Rough figures, taken from calculations and perturbed at random

{"formula": "rhombohedral LaAlO3", "case": "nearest-neighbour pair of the V_La defect and interstitial H", "xc": "approximate HSE06", "remark": "the host may rearrange around v_La–H_i(+2); a lower state of v_La–H_i(+2) may be missing; the host may rearrange around v_La–H_i(+1)", "transition level for +2/+1 relative to the VBM [eV]": 0.04}
{"formula": "4H-SiC", "sg": "P63mc", "case": "single Ga atom replacing Si immediately neighbouring the Si monovacancy", "xc": "approximate HSE06", "remark": "Ga_Si–v_Si(0) can rearrange into a lower defect; Ga_Si–v_Si can rearrange into a lower defect; v_Si can rearrange into a lower defect", "energy lowering upon pairing, Ga_Si(0) + v_Si(0) → Ga_Si–v_Si(0) [eV]": 0.34}
{"formula": "HfSiO4", "case": "-1 state of F_int, zircon-type", "xc": "approximate r2SCAN", "long-range migration barrier (along [0 0 1]) [eV]": 0.25}
{"formula": "SiGe, ordered as zinc blende (the real alloy is random)", "case": "complex of phosphorus at a silicon site and a silicon vacancy", "xc": "approximate HSE06", "remark": "P_Si–v_Si(-1) can rearrange into a lower defect; P_Si–v_Si can rearrange into a lower defect; P_Si(+1) can rearrange into a lower defect", "binding energy (positive if they attract) (Fermi level at mid-gap) [eV]": 0.58}
{"formula": "GaAs", "sg": "F-43m", "case": "vanadium migration by the interstitial mechanism, zinc-blende, charge +2, unpaired electrons: 3", "xc": "approximate r2SCAN", "migration barrier (in all three dimensions) [eV]": 0.87}
{"formula": "bixbyite Y2O3", "case": "vacant Y site beside Ca on the Y site", "xc": "approximate HSE06", "remark": "Ca_Y–v_Y(-4) may not be converged", "binding energy of the pair in charge state -4 [eV]": -0.94}
{"formula": "wurtzite AlN", "sg": "P63mc", "case": "H_i-N_i complex", "xc": "approximate HSE06", "remark": "H_i–N_i(-4) may not be converged", "binding energy at E_F = the conduction band's bottom [eV]": -0.98}
{"formula": "zinc-blende GaP", "sg": "F-43m", "case": "N at a site normally held by P and Cd substituting for Ga side by side", "xc": "approximate HSE06", "defect-pair binding energy for Cd_Ga(-1) + N_P(0) → Cd_Ga–N_P(-1) [eV]": 0.12}
{"formula": "monoclinic ZrO2", "case": "interstitial H beside Al in place of one Zr atom", "xc": "approximate HSE06", "neutral complex dissociation energy [eV]": 4.9}
{"formula": "monoclinic HfO2", "case": "C on the O sublattice as a nearest neighbour of one La atom in place of a host Hf atom", "xc": "approximate HSE06", "pair binding energy (C_O(+4) + La_Hf(-1) → C_O–La_Hf(+3)) [eV]": 1.81}
{"formula": "rutile SnO2", "case": "extra, interstitial H atom beside Sb at a Sn site", "xc": "approximate HSE06", "fixed-charge binding energy (q = +2) [eV]": -0.08}
{"formula": "CdTe", "case": "Si(Cd) diffusing via V(Cd) with charge 0, zinc-blende", "xc": "approximate HSE06", "long-range migration barrier (in all three dimensions) [eV]": 2.02}
{"formula": "α-Al2O3", "case": "Y_Al-O_i complex", "xc": "approximate HSE06", "binding energy (positive if they attract) (Y_Al(0) + O_i(+1) → Y_Al–O_i(+1)) [eV]": 0.32}
{"formula": "C", "sg": "Fd-3m", "case": "nearest-neighbour pair of substitutional Al on the C site and substitutional S on the C site", "xc": "approximate HSE06", "0/-1 charge-state transition energy above the VBM [eV]": 5.11}
{"formula": "fluorite CaF2", "case": "complex of a Na atom occupying a Ca site and a H interstitial", "xc": "approximate HSE06", "binding energy with pair and constituents neutral [eV]": 6.42}
{"formula": "TiO2", "sg": "I41/amd", "case": "Si(i) [+4], anatase", "xc": "approximate r2SCAN", "migration barrier (in all three dimensions) [eV]": 1.88}
{"formula": "InGaZnO4", "sg": "P2/m", "case": "Mg_Zn-N_O complex, an ordered alloy", "xc": "approximate HSE06", "remark": "Mg_Zn–N_O(+4) has rearranged away from the named sites; Mg_Zn–N_O(+4) may not be converged", "ε(+4/0) referenced to the valence band edge [eV]": 0.83}
{"formula": "Ta", "case": "vacancy-mediated Si_Ta (V_Ta partner), bcc", "xc": "approximate r2SCAN", "migration enthalpy (in all three dimensions) [eV]": 0.54}
{"formula": "Si2N2O", "sg": "Cmc21", "case": "substitutional N on the O sublattice paired with N replacing an O atom", "xc": "approximate HSE06", "ε(+2/+1) − E_V [eV]": 0.39}
{"formula": "germanium", "case": "B on the Ge site paired with a Ga_Ge substitution", "xc": "approximate HSE06", "charge-neutral pair binding energy [eV]": -0.2}
{"formula": "β-Si3N4", "sg": "P63/m", "case": "Mg replacing a Si atom next to a H atom at an interstitial site", "xc": "approximate HSE06", "binding energy of the neutral pair [eV]": 4.59}
{"formula": "wurtzite GaN", "case": "Ga monovacancy and Be occupying one Ga site on neighbouring sites", "xc": "approximate HSE06", "remark": "Be_Ga–v_Ga(0) can rearrange into a lower defect; Be_Ga–v_Ga can rearrange into a lower defect", "binding energy of the 0 complex [eV]": 0.88}
{"formula": "wurtzite ZnO", "sg": "P63mc", "case": "vacancy left by a missing O atom in the first coordination shell of the V_O defect", "xc": "approximate HSE06", "remark": "v_O–v_O(+4) may not be converged", "binding energy of the +4 complex [eV]": -1.6}
{"formula": "InP", "sg": "F-43m", "case": "interstitial Cr diffusion, zinc-blende, charge +1, unpaired electrons: 5", "xc": "approximate HSE06", "migration barrier (in all three dimensions) [eV]": 1.12}
{"formula": "sphalerite (ZnS)", "case": "first-neighbour pair formed by a vacant Zn site and an empty Zn lattice site", "xc": "approximate HSE06", "remark": "v_Zn–v_Zn(0) can rearrange into a lower defect; v_Zn–v_Zn can rearrange into a lower defect", "neutral binding energy [eV]": 0.98}
{"formula": "rutile GeO2", "case": "Sb_Ge-V_Ge complex", "xc": "approximate HSE06", "remark": "v_Ge can rearrange into a lower defect", "binding energy (attraction positive) for Sb_Ge(+1) + v_Ge(-3) → Sb_Ge–v_Ge(-2) [eV]": 1.73}
{"formula": "monoclinic Ga2O3", "case": "N on O's site next to Zr on Ga's site", "xc": "approximate HSE06", "energy of the +2/+1 transition above the valence band top [eV]": 1.36}
{"formula": "diamond cubic Si", "sg": "Fd-3m", "case": "carbon atom at an interstitial site", "xc": "approximate HSE06", "(+1/0) level measured from the valence band maximum [eV]": -0.25}
{"formula": "α-quartz SiO2", "case": "complex of the F_i defect and Al on the Si sublattice at nearest-neighbour separation", "xc": "approximate HSE06", "remark": "Al_Si–F_i can rearrange into a lower defect; F_i(+1) can rearrange into a lower defect; F_i can rearrange into a lower defect", "binding energy (positive if they attract) (Al_Si(0) + F_i(+1) → Al_Si–F_i(+1)) [eV]": 0.96}
{"formula": "zinc-blende ZnSe", "case": "N_Se-H_i complex", "xc": "approximate HSE06", "binding energy with the Fermi level at the conduction band's bottom [eV]": 0.45}
{"formula": "HfZrO4", "sg": "Pc", "case": "Ga on the Hf sublattice directly beside Y on the Zr sublattice, an ordered alloy", "xc": "approximate HSE06", "remark": "Ga_Hf–Y_Zr(-4) can rearrange into a lower defect; some electrons of Ga_Hf–Y_Zr(-4) may be the host's own; the host may rearrange around Ga_Hf–Y_Zr(-4)", "-2/-4 level, VBM-referenced [eV]": 5.66}
{"formula": "bixbyite In2O3", "case": "single F interstitial next to Zn at a site normally held by In", "xc": "approximate HSE06", "remark": "Zn_In–F_i can rearrange into a lower defect; F_i can rearrange into a lower defect", "binding energy (positive if they attract) (Fermi level at the conduction band's bottom) [eV]": -0.14}